Machine-learning estimates, not calculations

According to surrogate HSE, the complex formed by Re substituting for La and Ca substituting for La (Re_La–Ca_La) in hexagonal La₂O₃ (space group P-3m1, no. 164) has a complex binding energy (isolated defects minus complex) for Ca_La′ + Re_La•• ⇌ (Ca_La–Re_La)• of 0.43 eV.